Surrogate-model predictions for materials that may not exist (not calculations):

Crystal & Method & Remark & Effective gate work function φ$_m$,eff [eV] \\
\hline
AgRe/a-ZrO$_2$ interface & ML-DFT (r2SCAN) & a learned potential made the glass; this method failed a lab check & 4.00 \\
Mg$_3$Be/a-HfO$_2$ interface, with 2 O/nm² at the interface & ML-DFT (r2SCAN) & a learned potential made the glass; this method failed a lab check & 3.37 \\
Ni$_3$Al/a-SiO$_2$ interface & ML-DFT (r2SCAN) & a learned potential made the glass; this method failed a lab check & 4.32 \\
Fe$_3$Al/a-Al$_2$O$_3$ interface, with 7 O/nm² at the interface & ML-DFT (r2SCAN) & a learned potential made the glass; this method failed a lab check & 4.77 \\
crystalline ZrC/a-HfSiO$_4$ interface & ML-DFT (r2SCAN) & a learned potential made the glass; this method failed a lab check & 4.57 \\
crystalline Mo$_3$WN$_4$/a-HfSiO$_4$ interface & ML-DFT (r2SCAN) & a learned potential made the glass; this method failed a lab check & 4.51 \\
Ru$_3$Ag/a-Al$_2$O$_3$ interface & ML-DFT (r2SCAN) & a learned potential made the glass; this method failed a lab check & 4.20 \\
crystalline Hf$_3$WN$_4$/a-HfO$_2$ interface & ML-DFT (r2SCAN) & a learned potential made the glass; this method failed a lab check & 4.43 \\
crystalline W/a-ZrO$_2$ interface & ML-DFT (r2SCAN) & a learned potential made the glass; this method failed a lab check & 3.97 \\
Pb$_3$W/a-ZrO$_2$ interface & ML-DFT (r2SCAN) & a learned potential made the glass; this method failed a lab check & 4.16 \\
CoSi$_3$/a-HfSiO$_4$ interface & ML-DFT (r2SCAN) & a learned potential made the glass; this method failed a lab check & 4.37 \\
largely disordered W$_3$Ir/a-ZrO$_2$ interface, with 4.5 O/nm² at the interface & ML-DFT (r2SCAN) & a learned potential made the glass; this method failed a lab check & 4.43 \\
largely disordered W3Ni on amorphous ZrO2 & ML-DFT (r2SCAN) & a learned potential made the glass; this method failed a lab check & 4.03 \\
AlFe/a-ZrO$_2$ interface & ML-DFT (r2SCAN) & a learned potential made the glass; this method failed a lab check & 3.68 \\
Nb$_3$Au/a-ZrO$_2$ interface, with 7 O/nm² at the interface & ML-DFT (r2SCAN) & a learned potential made the glass; this method failed a lab check & 4.17 \\
crystalline Ta$_3$Al/a-ZrO$_2$ interface, with 2 O/nm² at the interface & ML-DFT (r2SCAN) & a learned potential made the glass; this method failed a lab check & 3.74 \\